Estimates, from a fitted model

# ML-estimated refractive index; ML-estimated band gap [electron-volts]; ML-estimated highest zone-centre phonon frequency [cm⁻¹]
monoclinic Na1 O6 Pr1 Si2 (C2/c, #15): 1.70 6.5 1057
Nd4 O3 P2: 2.86 1.2 444
Ga2 Se5 Si1: 2.62 2.6 462
F11 Na1 Pd1 Pt2: 1.69 2.1 627
Pb0.8Ir0.2O2: 2.52 1.0 726
sulfur tetrabromide: 2.32 2.4 414
Br4 Cs2 Cu1 H4 O2: 1.72 2.6 2182
Cl2 H4 O4 Pb2 Zn1: 1.94 3.9 2630
B1 Br1 H4 Na2 O4: 1.55 5.9 3685
Cu3Al2(SiO4)3: 1.83 3.3 1025
Cs3B0.98Si0.02P2: 2.27 2.1 1086
F2 Ge1 Mg3 O4: 1.62 6.7 818
orthorhombic F2 Ni7 O12 Pd3 (Pnma, #62): 2.42 2.0 650
O6 Os2 Pb1: 3.08 0.33 719
RbSbTeO6: 1.82 2.9 836
Ca1 P2 S6: 2.19 3.2 607
B2 Cd1 O4: 1.74 5.1 1280
Ca2 Li2 O12 S3: 1.56 8.0 1230
Ag₀.₉₇Na₀.₀₃Cl: 2.02 3.2 137
Cd3 Fe1 O6 Sc1: 2.20 2.3 626
Mn2SeO3F2: 1.73 4.3 767
Cl3 Rb1 Zn1: 1.61 6.2 313
Mn4O9: 2.88 0.8 769
Fe1 H24 O20 Rb1 S2: 1.49 3.6 3437